Task: estimate the ML-r2SCAN with HSE06's shift result for amorphous Zr79Ca21 oxynitride with 75% N (remark: a learned potential made the glass; this method failed a lab check).
Answer: predicted Tauc gap 2.73 eV

Q: What does ML-r2SCAN with HSE06's shift give for glassy titanium niobium lanthanum oxide (Nb/(Ti+Nb+La) = 0.19, La/(Ti+Nb+La) = 0.07) (remark: a learned potential made the glass; this method failed a lab check)?
A: The predicted Tauc gap is 4.07 eV.

Q: What does ML-r2SCAN with HSE06's shift give for glassy tantalum niobium oxide (Ta0.52Nb0.48O2.5) (remark: a learned potential made the glass; this method failed a lab check)?
A: The predicted Tauc gap is 4.29 eV.

Task: estimate the ML-r2SCAN with HSE06's shift result for amorphous Ge48Sc23Zr16Si13 oxide (remark: a learned potential made the glass; this method failed a lab check).
Answer: predicted Tauc gap 5.23 eV

Q: What does ML-r2SCAN with HSE06's shift give for amorphous Si60Li14Ca14Ti12 oxide (remark: a learned potential made the glass; this method failed a lab check)?
A: The predicted Tauc gap is 4.72 eV.

Q: What does ML-r2SCAN with HSE06's shift give for glassy hafnium zirconium lutetium oxide (Zr/(Hf+Zr+Lu) = 0.35, Lu/(Hf+Zr+Lu) = 0.06) (remark: a learned potential made the glass; this method failed a lab check)?
A: The predicted Tauc gap is 5.25 eV.

Task: estimate the ML-r2SCAN with HSE06's shift result for glassy AlHfMgON (19.5 at.% Al, 15.3 at.% Hf, 3.4 at.% Mg, 58.7 at.% O and 3.1 at.% N) (remark: a learned potential made the glass; this method failed a lab check).
Answer: predicted Tauc gap 5.12 eV

Q: What does ML-r2SCAN with HSE06's shift give for glassy SiBAlON (27.7 at.% Si, 9.6 at.% B, 4.6 at.% Al, 20.9 at.% O and 37.2 at.% N) (remark: a learned potential made the glass; this method failed a lab check)?
A: The predicted Tauc gap is 4.83 eV.

Q: What does ML-r2SCAN with HSE06's shift give for glassy Ge–Sb–Te (24 at.% Ge, 67 at.% Sb and 9 at.% Te) (remark: a learned potential made the glass; this method failed a lab check)?
A: The predicted Tauc gap is 0.27 eV.

Task: estimate the ML-r2SCAN with HSE06's shift result for amorphous Al49Mg42Zr9 oxide (remark: a learned potential made the glass; this method failed a lab check).
Answer: predicted Tauc gap 5.38 eV

Q: What does ML-r2SCAN with HSE06's shift give for glassy silicon aluminum titanium oxide (Al/(Si+Al+Ti) = 0.21, Ti/(Si+Al+Ti) = 0.2) (remark: a learned potential made the glass; this method failed a lab check)?
A: The predicted Tauc gap is 4.61 eV.

Q: What does ML-r2SCAN with HSE06's shift give for glassy lanthanum tantalum zirconium aluminum oxide (Ta/(La+Ta+Zr+Al) = 0.25, Zr/(La+Ta+Zr+Al) = 0.17, Al/(La+Ta+Zr+Al) = 0.07) (remark: a learned potential made the glass; this method failed a lab check)?
A: The predicted Tauc gap is 5.16 eV.

Task: estimate the ML-r2SCAN with HSE06's shift result for glassy phosphorus tungsten tantalum oxide (W/(P+W+Ta) = 0.12, Ta/(P+W+Ta) = 0.06) (remark: a learned potential made the glass; this method failed a lab check).
Answer: predicted Tauc gap 4.51 eV

Task: estimate the ML-r2SCAN with HSE06's shift result for glassy Si–Te–Se–S (15 at.% Si, 2 at.% Te, 66 at.% Se and 17 at.% S) (remark: a learned potential made the glass; this method failed a lab check).
Answer: predicted Tauc gap 1.66 eV

Task: estimate the ML-r2SCAN with HSE06's shift result for glassy W–As–Se (7 at.% W, 48 at.% As and 45 at.% Se) (remark: a learned potential made the glass; this method failed a lab check).
Answer: predicted Tauc gap 1.32 eV

Task: estimate the ML-r2SCAN with HSE06's shift result for glassy Ag–Sb–Se (42 at.% Ag, 25 at.% Sb and 33 at.% Se) (remark: a learned potential made the glass; this method failed a lab check).
Answer: predicted Tauc gap 0.75 eV